# Learned estimates of DFT results for real and hypothetical materials (not first-principles results)

Within ML-r²SCAN+rVV10, triclinic Cr10Cd3In3S22 (space group P-1) is found to have an effective hole mass of 4.5 m₀. a triclinic Sr14Nb6O29(011) slab (space group P1) (from the bulk band edges) was studied in ML-HSE06, where its VBM depth below vacuum equals 5.12 eV. bcc Li(100)/hexagonal SrIn2P2(0001) was studied in ML-r²SCAN+rVV10 (remark: this method failed a lab check), where its work of separation per unit area equals 1.89 J/m^2. Within ML-DD-r²SCANH with spin-orbit coupling, monoclinic Na2Te2O5 (space group C2/c) is found to have a predicted band gap of 5.22 eV. Within ML-r²SCAN+rVV10, amorphous arsenic-tellurium-selenium (19 at.% As, 57 at.% Te and 24 at.% Se) (remark: a learned potential made the glass) is found to have a Young's modulus E of 17.7 GPa. Te on Zn's site in ZnCd2NiTe4 (space group P42/ncm) was studied in ML-HSE06 (remark: further charges may be stable), where its (+1/0) level relative to the valence band maximum equals 0.29 eV. Within ML-r²SCAN+rVV10 with HSE06 band edges, orthorhombic AlTaO4(001) with a CsCl-type TbZn(111) overlayer (remark: this method failed a lab check; 4f levels left out) is found to have an electron Schottky barrier of 0.45 eV. The (001) surface of Mo5Ru4Cu15 (space group C2/m) was studied in ML-RPBE, where its O adsorption energy (RPBE) equals 0.79 eV. Within ML-r²SCAN+rVV10, amorphous zirconium-arsenic-antimony-selenium (10 at.% Zr, 31 at.% As, 30 at.% Sb and 29 at.% Se) (remark: a learned potential made the glass) is found to have a Young's modulus E of 30.9 GPa. Within ML-r²SCAN, NiZn on amorphous SiO2 (remark: a learned potential made the glass; this method failed a lab check) is found to have a Φ_m,eff of 3.93 eV. Within ML-HSE06, rhombohedral Ge2O3F2 (space group R-3c) is found to have an electronic dielectric constant of 2.96. Within ML-r²SCAN, tetragonal Sr3Ca4Ag (space group P4/mmm) is found to have a plasma energy ħω_p of 3.17 eV. Within ML-r²SCAN, hexagonal CaPd2Pt3 (space group P6/mmm) is found to have a ρ(300 K) of 18.7 μΩ·cm. triclinic C17H14O (space group P-1) was studied in ML-r²SCAN+rVV10, where its predicted band gap equals 2.70 eV. triclinic Mg3Zn4HgSe8 (space group P-1) was studied in ML-HSE06 with spin-orbit coupling, where its predicted band gap equals 2.27 eV. orthorhombic BaSr3LaCe3Te8 (space group Amm2) was studied in ML-r²SCAN+rVV10, where its average linear thermal expansion coefficient at 300 K equals 12.3 ×10⁻⁶ K⁻¹.